Surrogate-model predictions

formula, theory, remark, work of separation [J/m²]
FeRh(100)/RbLuS2(10-14) interface, ML-estimated r²SCAN+rVV10, this method failed a lab check: work of separation, 1.46
Ca2AsI(10-14)/SnTe(100) interface, ML-estimated r²SCAN+rVV10, -, 0.89
YSi(001)/TaB(010) interface, ML-estimated r²SCAN+rVV10, -, 3.27
NbIr3(100)/Ga2Te5(101) interface, ML-estimated r²SCAN+rVV10, this method failed a lab check: work of separation, 3.17
GaO2H(100)/SiC(100) (F-43m) interface, ML-estimated r²SCAN+rVV10, -, 4.75
Ti(0001)/TiSi(210) (FeB structure), ML-estimated r²SCAN+rVV10, "this method has passed no lab check, and failed one on pairs that react", 3.84
SiC(110) (F-43m)/Ca4As2O(001) interface, ML-estimated r²SCAN+rVV10, -, 1.84
HfSi2(021)/Co2MnSi(110) interface, ML-estimated r²SCAN+rVV10, -, 3.36
NdPt2(110)/Pd7Se2(001) interface, ML-estimated r²SCAN+rVV10, -, 2.95
Cu2SnTe3(101)/Si(111) interface, ML-estimated r²SCAN+rVV10, this method failed a lab check: work of separation, 1.64
Pm-3m PrCd(111) on Cmc21 Zn2PN3(100), ML-estimated r²SCAN+rVV10, this method failed a lab check: work of separation, 1.86
P63/mmc LiO(0001) on P-3m1 Rb2PtC2(10-10), ML-estimated r²SCAN+rVV10, -, 1.25
Ti5Si4(100)/RbErO2(0001) interface, ML-estimated r²SCAN+rVV10, this method failed a lab check: work of separation, 0.44
cubic La(100)/SiO2(100) (I-42d) interface, ML-estimated r²SCAN+rVV10, this method failed a lab check: work of separation, 2.87
Ru2B3(10-12)/ScAlN2(010) [wurtzite (10-10)] interface, ML-estimated r²SCAN+rVV10, this method failed a lab check: work of separation, 3.14
WSi2(110)/PbTi3O7(001) interface, ML-estimated r²SCAN+rVV10, this method failed a lab check: work of separation, 1.61